Estimates for ideal, clean interfaces

Task: estimate the ML-estimated r²SCAN+rVV10 result for the orthorhombic ScAlN$_{2}$(010) [wurtzite (10-10)]/orthorhombic barium metaplumbate (001) interface.
Answer: work of separation 2.3 J/m²

Q: What does ML-estimated r²SCAN+rVV10 give for the fcc copper(110)/orthorhombic AlInN$_{2}$(110) [wurtzite (10-10)] interface (remark: this method failed a lab check: work of separation)?
A: The work of separation is 2.1 J/m².

Task: estimate the ML-estimated r²SCAN+rVV10 result for the copper(001)/lead(II) oxide (001) (litharge structure) interface (remark: this method failed a lab check: a work of adhesion's change between two substrates).
Answer: work of separation 0.9 J/m²

Q: What does ML-estimated r²SCAN+rVV10 give for Im-3m Li(100) on P-3m1 ZrTe2(0001)?
A: The work of separation is 1.5 J/m².

Task: estimate the ML-estimated r²SCAN+rVV10 result for P6/mmm HfB2(11-20) on Pnma ZrGe(010).
Answer: work of separation 4.1 J/m²

Task: estimate the ML-estimated r²SCAN+rVV10 result for Fm-3m Pd(111) on P213 RuGe(100) (remark: this method failed a lab check: work of separation).
Answer: work of separation 3.4 J/m²

Task: estimate the ML-estimated r²SCAN+rVV10 result for P-62m Pd2Si(10-10) on Pbam Y4C5(100).
Answer: work of separation 2 J/m²

Task: estimate the ML-estimated r²SCAN+rVV10 result for I4/mmm MoSi2(001) on Fd-3m Ca2Ta2O7(100) (remark: this method failed a lab check: work of separation).
Answer: work of separation 1.2 J/m²

Task: estimate the ML-estimated r²SCAN+rVV10 result for the cubic BaNbO$_{3}$(100)/PbFCl-type barium hydride chloride (001) interface (remark: this method failed a lab check: work of separation).
Answer: work of separation 0.4 J/m²

Q: What does ML-estimated r²SCAN+rVV10 give for the cubic zinc sulfide (100)/tetragonal Sr$_{4}$P$_{2}$O(001) interface?
A: The work of separation is 1.4 J/m².

Task: estimate the ML-estimated r²SCAN+rVV10 result for I-4 Zr3Te(110) on P63/mmc Be(0001).
Answer: work of separation 3.5 J/m²

Q: What does ML-estimated r²SCAN+rVV10 give for the hexagonal zirconium diboride (10$\bar{1}$1)/α-W(111) interface?
A: The work of separation is 4 J/m².

Q: What does ML-estimated r²SCAN+rVV10 give for P-6m2 TaN(10-11) on P43212 Cu2S(101) (remark: this method failed a lab check: work of separation)?
A: The work of separation is 2.7 J/m².

Task: estimate the ML-estimated r²SCAN+rVV10 result for P4/mmm TiAlN2(001) [rock salt (100)] on Fm-3m KI(110) (remark: this method failed a lab check: work of separation).
Answer: work of separation 0.4 J/m²

Task: estimate the ML-estimated r²SCAN+rVV10 result for I4/mmm Pt2Si(100) on Pbca HfO2(010) (remark: this method failed a lab check: work of separation).
Answer: work of separation 1.3 J/m²

Task: estimate the ML-estimated r²SCAN+rVV10 result for the trigonal platinum diselenide (0001)/tetragonal copper dialuminide (110) interface.
Answer: work of separation 0.8 J/m²